At the ML-r²SCAN level, glassy SiLaON (31.4 at.% Si, 5.1 at.% La, 49.5 at.% O and 14 at.% N) (remark: a learned potential made the glass) shows an estimated gap with tail states of 3.51 eV.

According to ML-r²SCAN, glassy SiTaON (29.4 at.% Si, 5.2 at.% Ta, 52.3 at.% O and 13.1 at.% N) (remark: a learned potential made the glass) has an estimated gap with tail states of 2.64 eV.

At the ML-r²SCAN level, amorphous Sc59Sb30Al11 oxide (remark: a learned potential made the glass) shows an estimated gap with tail states of 3.49 eV.

At the ML-HSE level, glassy Se-As-S-Ga (26 at.% As, 21 at.% S and 7 at.% Ga, balance Se) (remark: a learned potential made the glass) shows an estimated gap without tail states of 2.15 eV.

According to ML-HSE, glassy S-Se-Si-Sb (16 at.% Se, 9 at.% Si and 8 at.% Sb, balance S) (remark: a learned potential made the glass) has an estimated gap without tail states of 2.56 eV.

According to ML-HSE, glassy Si-Ti-O (cation ratio Si:Ti = 72:28) (remark: a learned potential made the glass) has an estimated gap with tail states of 4.89 eV.

At the ML-HSE level, amorphous La74Si26 oxynitride with 20% N (remark: a learned potential made the glass) shows an estimated gap with tail states of 3.95 eV.

According to ML-r²SCAN, glassy SiSrScON (26.6 at.% Si, 7.8 at.% Sr, 6.6 at.% Sc, 35.4 at.% O and 23.6 at.% N) (remark: a learned potential made the glass) has an estimated gap with tail states of 3.20 eV.

According to ML-r²SCAN, glassy SiLaTiON (20.2 at.% Si, 15.8 at.% La, 3.6 at.% Ti, 38.7 at.% O and 21.7 at.% N) (remark: a learned potential made the glass) has an estimated gap with tail states of 2.55 eV.

At the ML-HSE level, glassy Si-Ti-O (cation ratio Si:Ti = 54:46) (remark: a learned potential made the glass) shows an estimated gap with tail states of 4.52 eV.

At the ML-r2SCAN+D3 level, glassy Se-Ge-As-Si (22 at.% Ge, 22 at.% As and 13 at.% Si, balance Se) (remark: a learned potential made the glass) shows an estimated gap without tail states of 1.57 eV.

According to ML-HSE, amorphous Ga oxynitride with 23% N (remark: a learned potential made the glass) has an estimated gap with tail states of 3.26 eV.